Calculated results with some random noise added

Crystal; Space group; Case; Functional; Remark; Result
β-gallium oxide; C2/m; Ge–Hf complex (Ge_Ga–Hf_Ga); approximate HSE06; -; binding energy (positive if they attract) (between neutral defects) -0.02 eV
bixbyite indium oxide; -; Zr–Zr complex (Zr_In–Zr_In); approximate HSE06; -; binding energy (positive if they attract) (Zr_In(+1) + Zr_In(+1) → Zr_In–Zr_In(+2)) -0.38 eV
monoclinic hafnium oxide; -; Nb–Si complex (Nb_Hf–Si_Hf); approximate HSE06; some electrons of Si_Hf(-2) may be the host's own; binding energy (positive if they attract) (Fermi level at the conduction band's bottom) 0.18 eV
wurtzite aluminum nitride; P6_3mc; Ga–vacancy complex (Ga_Al–V_Al); approximate HSE06; "Ga_Al–v_Al can rearrange into a lower defect; v_Al can rearrange into a lower defect"; binding energy (positive if they attract) (Ga_Al(0) + v_Al(0) → Ga_Al–v_Al(0)) -0.18 eV
corundum (alumina); -; Si–Zr complex (Si_Al–Zr_Al); approximate HSE06; -; binding energy (positive if they attract) (between neutral defects) 2.88 eV
zinc-blende gallium phosphide; F-43m; Te–vacancy complex (Te_P–V_Ga); approximate HSE06; v_Ga can rearrange into a lower defect; binding energy (positive if they attract) (Te_P(+1) + v_Ga(0) → Te_P–v_Ga(+1)) 1.2 eV
α-quartz SiO2; P3221; N on O's site next to Zr on Si's site; approximate HSE06; -; binding energy (positive if they attract) (N_O(0) + Zr_Si(0) → N_O–Zr_Si(0)) -0.28 eV
zinc-blende GaAs; F-43m; S on As's site next to Zn on Ga's site; approximate HSE06; -; binding energy (positive if they attract) (between neutral defects) 2.01 eV
diamond cubic silicon; -; Sb–C complex (Sb_Si–C_i); approximate HSE06; -; binding energy (positive if they attract) (Sb_Si(+1) + C_i(+1) → Sb_Si–C_i(+2)) 0.37 eV
monoclinic ZrO2; P21/c; Nb on Zr's site next to Y on Zr's site; approximate HSE06; -; binding energy (positive if they attract) (Nb_Zr(+1) + Y_Zr(0) → Nb_Zr–Y_Zr(+1)) 0.18 eV
CuAu-I ordered In0.5Ga0.5As; -; Sn–vacancy complex (Sn_In–V_In), an ordered alloy; approximate HSE06; "Sn_In–v_In can rearrange into a lower defect; v_In can rearrange into a lower defect"; binding energy (positive if they attract) (Sn_In(+1) + v_In(-2) + e⁻ → Sn_In–v_In(-2)) 1.38 eV
diamond-cubic germanium; Fd-3m; As–Bi complex (As_Ge–Bi_Ge); approximate HSE06; -; binding energy (positive if they attract) (between neutral defects) 0.59 eV
rutile SnO2; P42/mnm; Ta on Sn's site next to a vacancy of O; approximate HSE06; -; binding energy (positive if they attract) (Ta_Sn(+1) + v_O(+2) → Ta_Sn–v_O(+3)) -0.88 eV
A-type lanthanum oxide; -; Hf–Si complex (Hf_La–Si_La); approximate HSE06; the host may rearrange around Hf_La–Si_La(0); binding energy (positive if they attract) (Hf_La(+1) + Si_La(-1) → Hf_La–Si_La(0)) 0.53 eV
wurtzite GaN; P63mc; Ca on Ga's site next to interstitial F; approximate HSE06; "Ca_Ga–F_i(+1) can rearrange into a lower defect; Ca_Ga–F_i can rearrange into a lower defect; F_i can rearrange into a lower defect"; binding energy (positive if they attract) (Ca_Ga(0) + F_i(+1) → Ca_Ga–F_i(+1)) 1 eV
rhombohedral perovskite lanthanum aluminate; -; Hf–vacancy complex (Hf_Al–V_O); approximate HSE06; -; binding energy (positive if they attract) (between neutral defects) -0.16 eV
monoclinic ordered Hf0.5Zr0.5O2; Pc; Al–N complex (Al_Zr–N_O), an ordered alloy; approximate HSE06; -; binding energy (positive if they attract) (Al_Zr(-1) + N_O(+4) → Al_Zr–N_O(+3)) 2.69 eV
zinc-blende cadmium telluride; F-43m; As–As complex (As_Te–As_Te); approximate HSE06; -; binding energy (positive if they attract) (Fermi level at mid-gap) 0.22 eV
monoclinic InGaZnO4 (IGZO); P2/m; Al–Sn complex (Al_Ga–Sn_In), an ordered alloy; approximate HSE06; -; binding energy (positive if they attract) (between neutral defects) -0.7 eV
c-boron nitride; -; C–Mg complex (C_B–Mg_B); approximate HSE06; -; binding energy (positive if they attract) (C_B(+1) + Mg_B(-1) → C_B–Mg_B(0)) 0.48 eV
hexagonal germanium dioxide; -; Al–H complex (Al_Ge–H_i); approximate HSE06; -; binding energy (positive if they attract) (Fermi level at mid-gap) 1.63 eV
cubic Y2O3; Ia-3; Ca on Y's site next to Ge on Y's site; approximate HSE06; -; binding energy (positive if they attract) (Ca_Y(-1) + Ge_Y(+1) → Ca_Y–Ge_Y(0)) 0.77 eV
zinc-blende gallium antimonide; F-43m; Ga–Si complex (Ga_Sb–Si_Sb); approximate HSE06; -; binding energy (positive if they attract) (Fermi level at the conduction band's bottom) -0.4 eV
zinc-blende InP; F-43m; Be on In's site next to C on P's site; approximate HSE06; -; binding energy (positive if they attract) (between neutral defects) 0.06 eV